# Values estimated by a neural network for materials that may not exist

| Formula | Space group | Functional | Electronic contribution to the dielectric constant |
|---|---|---|---|
| Ac₃Hf₂ZrSe₃I₁₈ | P3̄1c | ML-hybrid DFT (HSE06) | 4.55 |
| Ni₃GeO₄ | Pmn2₁ | ML-PBEsol+U | 6.39 |
| La2SiO4 | Cmcm | ML-DFT (r2SCAN) | 6.00 |
| LaNb₃O₉ | P2₁/m | ML-hybrid DFT (HSE06) | 4.92 |